Properties predicted by machine learning for known or invented materials (not calculations):

We ran ML-DFT (r2SCAN) on Sr3Zr2ThN6 (C2/m) and found that its r2SCAN gap without the coupling is 0.8 eV.